crystal & theory & remark & conduction band offset of GaAs$_{0.125}$P$_{0.875}$ with respect to In$_{0.3125}$Ga$_{0.6875}$P [eV] \\
\hline
In0.3125Ga0.6875P/GaAs0.125P0.875 on GaAs(001) & ML-HSE06 with spin–orbit coupling & this method failed a lab check & -0.18 \\